The ML-estimated band gap of Hg3GeSb2Se8, for what it's worth, is 1.43 electron volts.

The ML-estimated band gap of indium aluminum zinc oxide (InAlZnO4), for what it's worth, is 4.04 electron volts.

The ML-estimated band gap of cesium praseodymium bromide (CsPr2Br5), for what it's worth, is 0.07 electron volts.

The ML-estimated band gap of GaCuSe0.27O1.73, for what it's worth, is 0.62 electron volts.

The ML-estimated band gap of P63mc Co0.9Mn0.1O, for what it's worth, is 2.20 electron volts.

The ML-estimated band gap of As4Os, for what it's worth, is 0.28 electron volts.

The ML-estimated formation enthalpy of K2TiBr6 (potassium hexabromotitanate), for what it's worth, is -1.6 eV/atom.

The ML-estimated hardness of sodium strontium aluminum silicide (NaSr2AlSi2), for what it's worth, is 2.35 gigapascals.

The ML-estimated stiffness coefficient C44 of CsCl0.43Br0.57, for what it's worth, is 7.8 GPa.

The ML-estimated band gap of RbBaAsS4, for what it's worth, is 3.10 electron volts.

The ML-estimated band gap of barium strontium hafnium nitride (Ba0.47Sr0.53HfN2), for what it's worth, is 1.99 electron volts.

The ML-estimated thermal conductivity k of CuSbSF2, for what it's worth, is 0.89 W/(m K).